Output of a DFT surrogate for possibly hypothetical materials:

ML-r2SCAN meta-GGA run on NaLa2O6As in P-1, temperature: 300 finished: average lattice thermal conductivity κ_L at 300 K without isotope scattering (Boltzmann transport equation, r2SCAN) = 3.2 W/m-K
ML-r2SCAN+U run on BiYCr2O8 in I-4m2 finished: hole eff. mass = 3.2 m_e
ML-HSE06 hybrid DFT run on OsLa2Cl6 in Fm-3m, (111) surface, from the bulk band edges finished: ionization potential (IP) = 5.3 eV
ML-HSE06 hybrid DFT run on CdMnS2 in Pmn21, S_Cd (remark: further charges may be stable) finished: (0/+) donor level above the valence band = 0.6 eV
ML-r2SCAN meta-GGA run on Ba2BeN2 in Cmce, Ba and Be on each other's sites, charge: 0 finished: formation energy of a close antisite pair = 3.8 eV
ML-HSE06 hybrid DFT run on Mg2TiGeO6 in R3 (remark: without LO-TO splitting) finished: highest Γ-point phonon frequency = 755 cm-1
ML-r2SCAN+rVV10 with HSE06 band edges run on Al(100)–1L PdSe2 interface (remark: this method failed a lab check) finished: barrier height Φ_Bn = 1.1 eV
ML-r2SCAN+rVV10 run on Sb(0001) on Ti2N(101) (anti-rutile structure) (remark: this method failed a lab check) finished: ideal work of separation = 1.9 J m-2
ML-r2SCAN+rVV10 with HSE06 band edges run on Rb2NaInBi2 in Ibam, In on Na's site (remark: further charges may be stable) finished: (0/+) donor level above the valence band = 0.7 eV
ML-r2SCAN+rVV10 run on CuNiSc2 in P4/mmm, neutral V_Ni, Ni-rich finished: defect formation enthalpy ΔH_f = 1.4 eV
ML-HSE06 + spin-orbit coupling run on InGaN (6.25% In)/AlGaN (6.25% Al) heterostructure on GaN(0001) (remark: this method failed a lab check) finished: valence band step from Al0.0625Ga0.9375N to In0.0625Ga0.9375N = 0.1 eV
ML-r2SCAN meta-GGA run on LiHS2Te2 in P-1 finished: shear modulus G = 7 GPa
ML-r2SCAN meta-GGA run on Mg6Mn3B3Sb3W2 in I4/mmm finished: intraband plasma frequency = 2.4 eV
ML-HSE06 hybrid DFT run on Pt3HfLa4O14 in C2 finished: ε(0) = 17
ML-r2SCAN+rVV10 with HSE06 band edges run on Fd-3m LaRu2(111) on R-3c Al2O3(01-12), fit 2 (remark: this method failed a lab check) finished: barrier height Φ_Bn = 3.5 eV
ML-r2SCAN meta-GGA run on amorphous Sb23Si10Ge11Se56 (remark: a learned potential made the glass) finished: dielectric constant κ (static) = 16
ML-r2SCAN meta-GGA run on Sc2CrFeGe2C in Cm finished: intraband plasma frequency = 2.0 eV
ML-r2SCAN meta-GGA run on W2MoY9Ca18 in P21/m finished: intraband plasma frequency = 1.3 eV
ML-r2SCAN+U run on CoGa2TiO6 in R3 finished: bulk modulus = 209 GPa
ML-r2SCAN+rVV10 run on Bi4LuLaBrO8F in C2/m finished: average lattice thermal conductivity κ_L at 300 K without isotope scattering (Boltzmann transport equation, r2SCAN) = 4 W/m-K
ML-r2SCAN meta-GGA run on CaGe3Se4 in Pm finished: optical dielectric constant calculated with r2SCAN = 14
ML-r2SCAN+rVV10 run on Ga–Al–Zn–Sb glass (58 at.% Ga, 30 at.% Al, 5 at.% Zn and 7 at.% Sb) (remark: a learned potential made the glass) finished: ΔE_f = 0.0 eV per atom
ML-r2SCAN meta-GGA run on IrRhZn4 in C2/m finished: bulk modulus = 162 GPa
ML-r2SCAN meta-GGA run on amorphous Ta0.51In0.28Al0.21Ox (remark: a learned potential made the glass) finished: dielectric constant κ (static) = 15